Estimates, from a fitted model

# ML-estimated fundamental gap [electronvolts]; ML-estimated formation enthalpy [eV per atom]; ML-estimated optical dielectric constant
YWClO₃: 1.6 -2.70 4.3
KAl₅Te₈: 2.2 -0.73 6.3
Bi₁.₇La₀.₃Te₁.₇Se₁.₃: 0.25 -0.46 24
GaRuBr₆: 1.8 -0.73 4.5
Ca₂FeBrO₃: 2.2 -2.59 4.2
CuGa₀.₂₈In₀.₇₂Te₂: 1.1 -0.34 10
PbSe0.98S0.02: 0.23 -0.50 23
Er₁.₉₈Tb₀.₀₂Mo₃O₁₂: 3.4 -2.61 3.7
LiPCdSe4: 2.5 -0.61 5.9
Cs2La2Sb2S9: 2.4 -1.30 5.3
Ba₀.₉₈Sr₀.₀₂B₆: 2.4 -0.49 7.7
Si₃.₆₀₇₂Sn₀.₄₀₀₈P₂.₉₂: 1.3 -0.21 12
Zn0.55Cd0.45P2: 2.1 -0.29 8
Ga₂HgSe₃O: 2.1 -0.84 6.6
Na₀.₂₅Cs₀.₇₅F: 9.4 -2.89 2.2
SnPbSe3: 0.66 -0.46 12
SiZn2Se4: 3.0 -0.76 6.3
SrIn2(P2O7)2: 4.3 -2.57 2.7
Ba2YAg5Se6: 1.5 -1.14 7.1
As₂Ba₃Se₈Sn: 1.2 -1.16 7.3
Ge₀.₀₉Pb₀.₉₁Te₀.₂Se₀.₈: 0.24 -0.45 25
AsAg(BrO₄)₂: 3.1 -0.25 3.7
AgTbS0.06Se1.94: 1.7 -1.36 7.7
K₂MoO₃: 1.6 -1.98 3.5
Cu₂Ga₂GeS₆: 2.3 -0.67 6.3
Be₃O₂: 3.6 -2.22 4.5
In0.77Ga0.23N: 1.3 -0.21 6.5
CuInS₀.₅₉Se₁.₄₁: 1.1 -0.54 7.8
La₀.₅Tm₀.₅BiMo₂O₉: 3.0 -2.27 4.7
Nd₄TiW₀.₀₄Te₃.₉₆O₄: 0.21 -2.62 9
SrAg0.8Na0.2Sb (P63/mmc): 0.69 -0.79 12
orthorhombic Sr₄V₂S₆O₂₁ (Fdd2): 2.8 -2.24 2.9